Estimates, from a fitted model

Columns: ML-estimated elastic modulus [gigapascals]; ML-estimated enthalpy of formation ΔH_f [eV/atom]
Ti0.6Zr0.4Ga2, 177 -0.52
NiPd4Ti (F-43m, cubic), 193 -0.40
InK6Li3O18Ti6, 102 -2.8
Nb0.5V0.5C0.88, 441 -0.66
LiSc1.2Sb0.8O4, 185 -2.8
AlPd4, 166 -0.55
P63/mmc ErTa2S, 164 -0.8
Li3RhSn8, 76 -0.34
Ti3Si0.4Ge0.6C2, 317 -0.9
CsTa2AlN4, 197 -1.2
Eu2SrAl2S7, 63 -1.9
Gd6S11Te, 85 -1.9
Mn0.2Fe0.8Si2, 294 -0.32
Ti0.86Zr0.14B2, 555 -1.1
B7Sb2C2Br9, 20.1 -0.27
Al0.194CrP0.776, 196 -0.54
Ba2HfSb8Se16, 42.4 -0.67
CSb2, 71 0.43
Zr0.63Nb0.37C, 456 -1.0
Ti2.82Zr0.18AlCN, 315 -1.2
Hf0.92Ti0.08Ta4C5, 508 -0.8
Hg0.24Mo2.76, 269 0.07
Hf2.79Ni2Sn0.21 (P4_2/mnm, tetragonal), 175 -0.51
Fe3.31Ge0.69N0.95, 183 -0.10
Ta0.9Nb0.1B1.92, 547 -0.68
Ti0.4V0.6C (Fm-3m, cubic), 480 -0.74
FeMnP4, 315 -0.47
Ta0.1V0.9C, 464 -0.56
Sn5W6, 208 0.14
GeN, 147 -0.18
CsHNd2O3, 85 -2.7
As1.63Ba2Bi0.37O5 (P2_1, monoclinic), 64 -2.3